Surrogate-model predictions

ML-predicted r2SCAN run on TaN in P-6m2, N-site In with an adjacent N vacancy, WC-type finished: diffusion barrier = 5.29 eV
ML-predicted r2SCAN run on MgO, diffusing N interstitials, q = +3, rock-salt finished: migration barrier = 1.42 eV
estimated r2SCAN run on C54 TiSi2, Cl_Ti with a neighbouring V_Ti finished: rate-limiting migration barrier = 4.03 eV
ML-estimated r2SCAN run on Ni, P_Ni–V_Ni pair, fcc finished: hopping barrier for long-range diffusion = 1.18 eV
ML-predicted r2SCAN run on TiN in Fm-3m, Mn migration by the vacancy mechanism, rock-salt, on N's site, paired with a vacancy of N finished: activation energy for migration = 3.63 eV
ML-r2SCAN run on ZrO2, interstitial Ru atoms in the +3 charge state, monoclinic finished: migration barrier = 3.25 eV
ML-estimated HSE06 run on WSe2 in P63/mmc, S migration by the interstitial mechanism, bulk 2H, charge 0 finished: migration enthalpy = 1.06 eV
ML-r2SCAN run on SiC in P63mc, migration of interstitial N, 4H, charge -2 finished: diffusion barrier = 2.26 eV
ML-estimated HSE06 run on InP, Pt interstitial in the +1 charge state, zinc-blende finished: activation energy for migration = 0.67 eV
ML-r2SCAN run on Si, Fe on the Si site paired with a Si vacancy with charge 0, diamond-cubic finished: long-range migration barrier = 1.26 eV
ML-predicted r2SCAN run on zinc-blende AlAs, +3 state of B_int finished: diffusion barrier = 0.76 eV
ML-estimated r2SCAN run on tetragonal SrTiO3, +2 state of Ta_i finished: long-range migration barrier = 2.42 eV